These calculated values have been blurred a little, so none is exact

{"formula": "wurtzite AlN", "sg": "P63mc", "case": "Ca on Al's site next to Li on Al's site", "xc": "approximate DFT-HSE06", "binding energy (positive if they attract) (between neutral defects) [eV]": 1.38}
{"formula": "HfO2", "sg": "Pca21", "case": "Sr on Hf's site next to a vacancy of O", "xc": "approximate DFT-HSE06", "binding energy (positive if they attract) (between neutral defects) [eV]": 7.1}
{"formula": "sapphire (Al2O3)", "case": "Al monovacancy paired with Mg at the Al position", "xc": "approximate DFT-HSE06", "remark": "Mg_Al–v_Al(+1) can rearrange into a lower defect; the host may rearrange around Mg_Al–v_Al(+1); Mg_Al–v_Al can rearrange into a lower defect; v_Al(+2) can rearrange into a lower defect; the host may rearrange around v_Al(+2); v_Al can rearrange into a lower defect", "binding energy (positive if they attract) (Mg_Al(-1) + v_Al(+2) → Mg_Al–v_Al(+1)) [eV]": 1.44}
{"formula": "4H-SiC", "case": "C on the Si site paired with As at the Si position", "xc": "approximate DFT-HSE06", "binding energy (positive if they attract) (As_Si(+1) + C_Si(0) → As_Si–C_Si(+1)) [eV]": -0.15}
{"formula": "beta-Ga2O3", "sg": "#12", "case": "Zr at the Ga position paired with Hf at the Ga position", "xc": "approximate DFT-HSE06", "binding energy (positive if they attract) (between neutral defects) [eV]": -0.57}
{"formula": "hexagonal La2O3", "case": "O monovacancy paired with an O monovacancy", "xc": "approximate DFT-HSE06", "binding energy (positive if they attract) (v_O(+1) + v_O(+1) → v_O–v_O(+2)) [eV]": -0.68}
{"formula": "HfZrO4", "sg": "#7", "case": "W at the Hf position paired with Sc at the Hf position, an ordered alloy", "xc": "approximate DFT-HSE06", "remark": "some electrons of Sc_Hf–W_Hf(-5) may be the host's own; some electrons of W_Hf(-6) may be the host's own; W_Hf(-6) may not be converged; the host may rearrange around W_Hf(-6)", "binding energy (positive if they attract) (Fermi level at the conduction band's bottom) [eV]": -1}
{"formula": "cubic CaF2", "case": "F monovacancy paired with La at the Ca position", "xc": "approximate DFT-HSE06", "remark": "the host may rearrange around La_Ca(-1)", "binding energy (positive if they attract) (La_Ca(-1) + v_F(-1) → La_Ca–v_F(-2)) [eV]": 0.16}
{"formula": "wurtzite GaN", "sg": "P63mc", "case": "vacancy of Ga next to a vacancy of N", "xc": "approximate DFT-HSE06", "binding energy (positive if they attract) (Fermi level at mid-gap) [eV]": 2.28}
{"formula": "β-Si3N4", "case": "Si on the N site paired with Hf at the Si position", "xc": "approximate DFT-HSE06", "remark": "some electrons of Hf_Si–Si_N(-3) may be the host's own; some electrons of Hf_Si(-2) may be the host's own", "binding energy (positive if they attract) (Fermi level at the conduction band's bottom) [eV]": 0.16}
{"formula": "baddeleyite (ZrO2)", "case": "N at the O position paired with C at the O position", "xc": "approximate DFT-HSE06", "remark": "a level of C_O–N_O may be missing", "binding energy (positive if they attract) (Fermi level at mid-gap) [eV]": 2.84}
{"formula": "c-Si", "case": "interstitial Cr atom paired with a substitutional B dopant", "xc": "approximate DFT-HSE06", "binding energy (positive if they attract) (Fermi level at mid-gap) [eV]": 0.25}
{"formula": "InGaZnO4", "sg": "#10", "case": "O self-interstitial paired with Si at the Ga position, an ordered alloy", "xc": "approximate DFT-HSE06", "binding energy (positive if they attract) (Si_Ga(+1) + O_i(0) → Si_Ga–O_i(+1)) [eV]": 0.22}